A fitted model's guesses for real and hypothetical materials (not calculations)

With ML-r2SCAN meta-GGA, we obtain for BaAu2S4 [I41/a] an electron-polaron binding energy Eb of 18 meV.

Calculations on Ca₅Cu₄Sn₂Ge₆S₁₉ [Pm] with ML-r2SCAN+rVV10 and r2SCAN yield an electron-polaron binding energy Eb of 38 meV.

Calculations on PtAs2S6 [C2] with ML-r2SCAN+rVV10 and r2SCAN yield an electron-polaron binding energy Eb of 7 meV.

Calculations on Na₂Gd₂SeS₃O₁₆ [Pbcm] with ML-r2SCAN meta-GGA yield an electron-polaron binding energy Eb of 361 meV.